Estimates, from a fitted model

For each compound: ML-estimated highest phonon frequency [wavenumbers]; ML-estimated Debye temperature [K]; ML-estimated thermal conductivity [W/(cm K)]; ML-estimated mean atomic volume [Å^3]; ML-estimated bulk modulus [GPa]
Ni₂YbSbO₆: 701, 471, 0.059, 11.05, 170
NaNd(WO₄)₂: 921, 323, 0.0247, 13.21, 100
Rb2SnF6 (Fm-3m): 567, 208, 0.0225, 17.25, 22
Ba₂La₂CrH₄O₁₀: 2136, 299, 0.0133, 13.51, 60
CaSrMo₂O₆: 765, 525, 0.056, 12.26, 160
Eu₂GdFe₃B₈S₂₀: 793, 327, 0.0214, 18.11, 59
rhombohedral LiBrF₆ (R3̄): 628, 256, 0.0129, 13.30, 17
YAs₂Ru₂: 293, 317, 0.143, 16.98, 120
Li₂P₃: 523, 438, 0.0366, 17.09, 38
La₁.₄Sr₁.₂Ca₀.₂₄Ba₀.₁₆S₂O₇: 981, 365, 0.0160, 14.97, 71
tetragonal GdGe₂Ag₂ (I4/mmm): 273, 261, 0.256, 19.58, 80
SrCl: 169, 212, 0.257, 30.1, 29
Be₅P₈: 657, 685, 0.166, 14.62, 90
monoclinic BaCl₃O₂ (P2₁/c): 759, 181, 0.0099, 23.7, 21
triclinic VCrSO₇ (P1̄): 1273, 435, 0.0337, 12.68, 50
YAl₃N₄O₁₂: 1387, 450, 0.0270, 12.06, 66
MgMnIr₂O₆: 702, 407, 0.069, 10.72, 190
In₄SnO₇: 679, 364, 0.0394, 13.56, 140
C0.8Ge0.2: 1157, 1195, 4.41, 8.09, 290
Ba₃Ir₂O₇: 649, 300, 0.0226, 15.32, 120
CaHg₃Pt₄O₁₂: 658, 284, 0.0335, 12.05, 180
cubic Lu₄HgNi (F4̄3m): 183, 190, 0.0385, 23.7, 74
NdRh3C: 501, 310, 0.134, 14.48, 180
BaDyAsO: 429, 256, 0.0202, 24.1, 65
ScMnBr3: 277, 176, 0.0157, 27.4, 20
ZnGa₂C₂: 635, 514, 0.091, 12.03, 140
CuSn2Br: 189, 181, 0.067, 26.7, 39
YbWC2: 843, 374, 0.154, 12.30, 210
CaMn₂SnO₆: 702, 499, 0.0313, 11.39, 150
Ge₀.₇In₀.₃: 210, 222, 0.173, 22.0, 57
NdAl3(LaO3)4: 763, 499, 0.0334, 12.27, 170
SbInSe4: 246, 173, 0.0111, 26.5, 31